Estimated by a model fitted to DFT

- film of R3m NiS(022̄1) on P6₃/mmc Be(0001): ML-predicted r2SCAN+rVV10 work of separation 2.03 J/m²
- film of Pm3̄m TbHg(110) on Pm3̄n V₃Si(110): ML-predicted r2SCAN+rVV10 work of separation 3.18 J/m²
- film of I4/mmm In(101) on I4₁md TaP(001): ML-predicted r2SCAN+rVV10 work of separation 3.07 J/m²
- Al(111) bonded to B-terminated ScB₂(0001): ML-predicted r2SCAN+rVV10 (remark: this method has passed no lab check, and failed one on pairs that react) work of separation 3.65 J/m²